Estimated by a model fitted to DFT

At the ML-estimated r2SCAN+rVV10 level, Ta₂C (0001) deposited on CaTi₂O₄ (001) shows a work of separation (WoS) of 2.64 J/m^2.